Estimated by a model fitted to DFT

Task: estimate the surrogate HSE06 result for As substituting for C adjacent to La substituting for C in 4H-SiC (remark: shallow levels aren't counted).
Answer: transition level above valence band (+4/+3) 0.08 eV

Q: What does ML-estimated HSE06 give for the Re_Ga-V_O pair in beta-Ga2O3 (C2/m)?
A: The binding energy (positive if they attract) (between neutral defects) is 0.41 eV.